In place of calculations or measurements, all entries below give a machine-learned model's estimate of what the named method would yield. Some random noise has been added.

Here the relaxed interfacial work of separation for B-ended aluminium diboride-type VB2(0001) coated with Ir(111), with 11.1 atoms of Mg per square nanometre at the boundary (remark: this method has passed no lab check, and failed one on pairs that react) is given by ML-r2SCAN+rVV10 as about 4.0 J/m2.
ML-HSE06 predicts the neutral-pair binding energy for interstitial Nb and an extra O atom between lattice sites side by side in germanium to be 0.85 eV.
The ML-HSE06 functional places the pairing energy (isolated neutral defects minus neutral pair, positive if bound) for the 1NN complex of Hf on the Ga sublattice with the Ga vacancy in GaN at 2.68 eV.
For P substituting for Si at the Si(001) face beneath a layer of amorphous Y2O3 (remark: an idealized interface; a learned potential made the glass), ML-r2SCAN gives the minimum segregation energy (interface minus semiconductor interior, at the most favourable site) as -0.51 eV.
With exchange and correlation described by ML-r2SCAN+rVV10, the relaxed work of separation for an overlayer of TiN(001) on B-ended aluminium diboride-type MgB2(0001) with an amount of B equivalent to 1/4 ML at the buried interface (remark: this method has passed no lab check, and failed one on pairs that react) is 2.4 J/m2.
Entry for Pt substituting for Al as a nearest neighbour of a single As atom replacing O in LaAlO3 (R-3c): ML-HSE06 neutral-pair binding energy = 1.21 eV.
The ML-r2SCAN result for the energy of segregation (dopant at the optimal interface site minus dopant in the semiconductor) of WB on Si(001) with Sb on a host lattice site at the interface (remark: an idealized interface) is -0.8 eV.
The ML-HSE06 data give the pair binding energy (neutral charge states, negative if unbound) for C substituting for Ge paired with substitutional W at nearest-neighbour distance in germanium as about 1.5 eV.
Density functional theory with ML-HSE06 puts the neutral binding energy (referenced to the two isolated neutral defects, positive if pairing is favoured) for a complex of Mn substituting for La and a single Mn atom replacing Al at nearest-neighbour separation in rhombohedral LaAlO3 at about 1.3 eV.
With the ML-HSE06 functional, the binding energy (neutral pair relative to its separate neutral parts, positive if bound) for a single F interstitial next to a single Mg atom replacing Ge in SiGe (F-43m) works out to 1.8 eV.
Note that the ML-HSE06 complex binding energy (sum of the two neutral formation energies minus that of the neutral pair) for a single Zn interstitial captured by the V_La defect in hexagonal La2O3 is 6.69 eV.
The predicted interface segregation energy (referenced to the dopant inside the semiconductor, negative if the best interface site attracts it) for the Mo_i defect at the interface of Ni2Si on SiGe(110) (remark: an idealized interface), using ML-r2SCAN, is -1.56 eV.
Property: work of separation (relaxed separated slabs minus the joined interface, per unit area, with the impurity on its preferred side); system: an overlayer of Mo(110) on NbB(010) (CrB structure) with B impurities at 2.4e14 cm⁻² at the buried interface (remark: this method has passed no lab check, and failed one on pairs that react); ML-r2SCAN+rVV10 value: about 5.0 J/m2.
